RuCaSr3O6 (No. 167), at 300 kelvin | ML-r2SCAN | isotopically pure lattice thermal conductivity 5.2 W/(m K)
CdGeP2 (No. 122) | ML-r2SCAN | mean lattice thermal conductivity with one isotope of each element at 300 K by the Boltzmann equation in r2SCAN 14.9 W/(m K)
Mg5TeSeS3 (No. 9) | ML-r2SCAN+rVV10 | mean lattice thermal conductivity with one isotope of each element at 300 K by the Boltzmann equation in r2SCAN 8.8 W/(m K)
Ag5CeBa2S6 (No. 12) | ML-r2SCAN | mean lattice thermal conductivity with one isotope of each element at 300 K by the Boltzmann equation in r2SCAN 0.67 W/(m K)
Cs3Co2F9 (C2/c), at 300 K | ML-r2SCAN+U | isotopically pure lattice thermal conductivity 0.69 W/(m K)
TeO3 (No. 62), at 300 kelvin | ML-r2SCAN | isotopically pure lattice thermal conductivity 48 W/(m K)
TaP2O7 (No. 43), at 300 kelvin | ML-r2SCAN+U | isotopically pure lattice thermal conductivity 2.09 W/(m K)
Li6Y3Bi2Te3Ir (No. 1), at 300 kelvin | ML-r2SCAN | isotopically pure lattice thermal conductivity 1.90 W/(m K)